Surrogate-model predictions for known or invented materials (not first-principles results):

As-Se-Ga-Sb glass (34 at.% Se, 18 at.% Ga and 14 at.% Sb, balance As) was studied in ML-r2SCAN+rVV10 (remark: a learned potential made the glass), where its material density equals 5.04 g/cc.
Within ML-DFT (r2SCAN), lanthanum aluminum silicon oxide glass (Al/(La+Al+Si) = 0.28, Si/(La+Al+Si) = 0.25) (remark: a learned potential made the glass) is found to have an estimated band gap including tail states of 4.35 eV.